Estimates for ideal, clean interfaces

{"compound": "R-3m CuAlO2(01-12) on Pca21 ZrO2(100)", "method": "surrogate r2SCAN+rVV10", "work of separation [J/m²]": 1.05}